Estimated by a model fitted to DFT

According to ML-r²SCAN+rVV10, hexagonal Mg(0001) on top of D03 LaMg3(111) has an interface separation energy of 1.5 J m-2.

At the ML-r²SCAN+rVV10 level, R-3m PdCoO2(0001) on Pm-3n W(111) shows an interface separation energy of 6 J m-2.